Output of a DFT surrogate for real and hypothetical materials

crystal & space group & theory & result \\
\hline
MoP2Se7 & P-1 & ML-r2SCAN+rVV10 & predicted E$_{g}$ 0.9 eV \\
AgGaS$_{2}$(101) (I$\bar{4}$2d)/BAs(111)B (F$\bar{4}$3m) heterostructure & - & ML-r2SCAN+rVV10 with HSE06 band edges & valence band offset (AgGaS$_{2}$ relative to BAs) -1.2 eV \\